{"compound": "ordered Ge₀.₅Si₀.₅O₂", "space_group": "P2₁", "system": "(102) slab", "method": "ML-RPBE", "RPBE-calculated hydrogen adsorption energy ΔE_H* [eV]": -0.4}
{"compound": "Zr₃NiRh₂Zn₃", "space_group": "P6̄2m", "system": "(101̄0) slab", "method": "ML-RPBE", "RPBE-calculated chlorine adsorption energy ΔE_Cl* [eV]": -2.2}
{"compound": "VIr₅", "space_group": "P2/m", "system": "(001) slab", "method": "ML-RPBE", "RPBE-calculated adsorption energy E_ads for CO [eV]": -1.6}
{"compound": "Li₄Ca₂CrN₃O₁₁", "space_group": "P1̄", "system": "(101̄) slab", "method": "an ML model of the study of adsorption in HSE06 (starting from r²SCAN's structures)", "E_ads of H₂O (HSE06) [eV]": -0.8}
{"compound": "Ti₄AlGaCoIr₅", "space_group": "Pmm2", "system": "(112) slab", "method": "ML-r²SCAN", "r²SCAN ΔE_ads(F) [eV]": -1.9}
{"compound": "TiNb₂Au₄", "space_group": "C2/m", "system": "(001) slab", "method": "ML-RPBE", "RPBE-calculated nitrogen adsorption energy ΔE_N* [eV]": 1.7}
{"compound": "Zr₂Mo₃C₅", "space_group": "P6₃/mmc", "system": "(101̄1) slab", "method": "ML-r²SCAN", "r²SCAN ΔE_ads(N) [eV]": -1.7}
{"compound": "Y₂MgCu₂", "space_group": "P4/mbm", "system": "(221) slab", "method": "ML-RPBE", "RPBE-calculated hydrogen adsorption energy ΔE_H* [eV]": -0.7}